Machine-learning estimates for real and hypothetical materials (not calculations):

crystal & symmetry & case & method & remark & result \\
\hline
tetragonal La$_{2}$Pd$_{2}$O$_{5}$(110)/tetragonal InGaP$_{2}$(112) [zincblende (110)] & - & - & ML-r²SCAN+rVV10 & this method failed a lab check & W$_{sep}$ 1.16 J m-2 \\
PtSn$_{2}$/diamond(001) Schottky junction & - & - & ML-r²SCAN with HSE06 band edges & this method failed a lab check & electron injection barrier 4.55 eV \\
Sc2Zr2Rh3 & R-3m & (12-32) surface & ML-r2SCAN & - & DFT-r2SCAN adsorption energy of atomic sulfur -3.50 eV \\
Ir(001) on WC-terminated W$_{2}$C(110) (ζ-Fe2N structure) & - & - & ML-r²SCAN+rVV10 & this method failed a lab check & W$_{sep}$ 5.40 J m-2 \\
Ni$_{17}$S$_{18}$ & R$\bar{3}$m, No. 166 & - & ML-r2SCAN & - & compression modulus 104 GPa \\
hexagonal Ti$_{5}$Si$_{3}$(10$\bar{1}$0)/tetragonal LaCuOS(102) & - & - & ML-r²SCAN+rVV10 with HSE06 band edges & this method failed a lab check & electron injection barrier 0.94 eV \\
Hf3Fe2Ru & P4/mmm & - & ML-r2SCAN & - & unscreened plasma frequency 3.36 eV \\
Pb(NH$_{3}$)$_{2}$Cl$_{2}$ & C2/m, No. 12 & - & ML-r²SCAN+rVV10 & - & average electron effective mass 0.68 mₑ \\
Hf$_{28}$CoRe$_{12}$SbAs$_{3}$ (001) surface & I4mm, No. 107 & - & ML-RPBE & - & C adsorption energy (RPBE) 1.15 eV \\
Ca$_{2}$Mn$_{3}$O$_{8}$ & C2/m, No. 12 & - & ML-r²SCAN+U & - & average electron effective mass 3.0 mₑ \\
Ta$_{7}$Si & Im$\bar{3}$m, No. 229 & - & ML-r2SCAN & - & compression modulus 205 GPa \\
non-crystalline Ge$_{12}$Sb$_{8}$Se$_{80}$ & - & - & an ML model of a learned potential & - & mass density 4.29 g/cm3 \\
TlCaCd$_{4}$O(OH)$_{6}$F$_{5}$ & Pm, No. 6 & - & ML-HSE06 & - & estimated bandgap energy 2.80 eV \\
NiFeO(AsO4) & Pnma & (001) surface, from the bulk band edges & ML-r²SCAN+U & - & VBM depth below vacuum 6.87 eV \\
hexagonal TaB$_{2}$(10$\bar{1}$1)/CsCl-type TlCl(110) & - & - & ML-r²SCAN+rVV10 & this method failed a lab check & W$_{sep}$ 0.73 J m-2 \\
Hf3Ru3SnBi2 & P-62m & (20-21) surface & ML-r2SCAN & - & WF 4.08 eV \\